Predictions of a model fitted to DFT for known or invented materials.

At the ML-r2SCAN+rVV10 level, Fm-3m Ag(100) on F-43m YPtSb(110) (remark: this method failed a lab check) shows a W_sep of 1.79 J/m^2.

At the ML-r2SCAN level, a (210)-oriented cubic CdCl₆Rb₂Sr surface (No. 225) shows an ionisation energy of 6.66 eV.

According to ML-r2SCAN, tetragonal CdCu₂GeS₄ (No. 121) (remark: without LO-TO splitting) has a highest optical phonon frequency at Γ of 379 cm^-1.

At the ML-r2SCAN+rVV10 level, the Ir(111)/ML BiOBr junction shows an unrelaxed work of separation W_sep of 0.44 J/m^2.

At the ML-r2SCAN+rVV10 level, the monoclinic TaSe₃(001)/orthorhombic MoO₃(100) interface (remark: this method failed a lab check) shows a W_sep of 0.24 J/m^2.

According to ML-r2SCAN, Pt3Mg on amorphous HfO2 with 2 O/nm² between them (remark: a learned potential made the glass) has an unrelaxed work of separation of 2.86 J/m^2.

At the ML-r2SCAN level, orthorhombic Ca₆In₆La₃Ni₄ (No. 54) shows a Drude plasma energy ħΩ_p of 2.03 eV.

According to ML-r2SCAN, monoclinic C₅H₆OS₂ (No. 14) has a r2SCAN-calculated ε_inf of 3.13.

According to ML-r2SCAN, orthorhombic NiSc₃Si₃ (No. 62) has an estimated band gap of 0.00 eV.

According to an ML model of the study of a defect (r2SCAN+rVV10, against HSE06's band edges), an oxygen interstitial defect in triclinic As₃In₅SnTe (No. 1) (remark: further charges may be stable) has a defect formation energy E_f (E_F at midgap, most favorable chemical potentials) of 1.58 eV.

According to ML-HSE06, Ir3Se8 (R-3) has an estimated band gap of 0.00 eV.

At the ML-r2SCAN+rVV10 level, melt-quenched amorphous La₀.₇₄Sr₀.₂₆O₁.₃₇ (remark: a learned potential made the glass) shows a gravimetric density of 5.69 g cm⁻³.

At the ML-r2SCAN+rVV10 with HSE06 band edges level, a film of hexagonal BN(0001) on cubic SrTiO₃(100), lattice match 2 shows a VBM of BN relative to SrTiO₃ of 0.30 eV.

According to ML-r2SCAN+rVV10, an Ag(111)/BaO(001) stack (remark: this method failed a lab check) has a W_sep of 0.65 J/m^2.

At the ML-r2SCAN with HSE06 band edges level, a manganese dopant on a titanium site in monoclinic Li₂O₁₃Ti₆ (No. 12) (in the growth that favours it most) (remark: further charges may be stable) shows a formation energy with the Fermi level at midgap of 0.23 eV.

According to ML-r2SCAN, melt-quenched amorphous Si₀.₇₃Ti₀.₂₇Ox (remark: a learned potential made the glass) has a static dielectric constant ε_0 of 5.77.